Estimates, from a fitted model

For comparison, K2NaPuCl6 has an ML-estimated formation enthalpy of -2.32 eV/atom.